Estimates for ideal, clean interfaces

ML-r2SCAN+rVV10 run on Ni(111) on WO3(001) (monoclinic tungsten trioxide structure) (remark: this method failed a lab check: a work of adhesion's change between two substrates) finished: separation work = 0.9 J m⁻²
ML-r2SCAN+rVV10 run on trigonal silicon ditelluride (011̄1) with a β′-TaRu(101) overlayer finished: ideal work of separation (W_sep) = 3 J m⁻²
ML-r2SCAN+rVV10 run on fcc platinum(110) with a hexagonal nickel antimonide (101̄0) overlayer finished: ideal work of separation (W_sep) = 3.2 J m⁻²
ML-r2SCAN+rVV10 run on orthorhombic yttrium fluoride (010) with an orthorhombic silicon diselenide (010) overlayer finished: ideal work of separation (W_sep) = 0.2 J m⁻²
ML-r2SCAN+rVV10 run on P-6m2 ZrTe(11-20) on I41/amd YSi2(001) finished: ideal work of separation (W_sep) = 1.5 J m⁻²
ML-r2SCAN+rVV10 run on orthorhombic ruthenium diboride (110) with a fcc platinum(110) overlayer finished: ideal work of separation (W_sep) = 4.5 J m⁻²
ML-r2SCAN+rVV10 run on tetragonal Nb₃B₂(111) with a hexagonal titanium(101̄1) overlayer finished: ideal work of separation (W_sep) = 5.3 J m⁻²
ML-r2SCAN+rVV10 run on P21/m ZrSe3(001) on P63/mmc WS2(0001) finished: ideal work of separation (W_sep) = 0.3 J m⁻²
ML-r2SCAN+rVV10 run on Pnma LaRhO3(110) on R-3c InF3(01-12) finished: ideal work of separation (W_sep) = 1.3 J m⁻²
ML-r2SCAN+rVV10 run on cubic beryllium selenide (110) with a cubic SrMg(111) overlayer (remark: this method failed a lab check: work of separation) finished: ideal work of separation (W_sep) = 0.8 J m⁻²
ML-r2SCAN+rVV10 run on tetragonal niobium arsenide (001) with a tetragonal Zr₃Si(100) overlayer finished: ideal work of separation (W_sep) = 3.9 J m⁻²
ML-r2SCAN+rVV10 run on Fm-3m Cs2TeBr6(111) on P-3m1 HfSe2(0001) finished: ideal work of separation (W_sep) = 0.2 J m⁻²